# ML estimates for known or invented materials

When tetragonal Ni2Ta3 (space group P4/m) is calculated with ML-PBEsol, the enthalpy of formation is -0.21 eV per atom.

When tetragonal Rh10Cu56Zn5 (space group I4/mmm) is calculated with ML-r²SCAN, the enthalpy of formation is -0.04 eV per atom.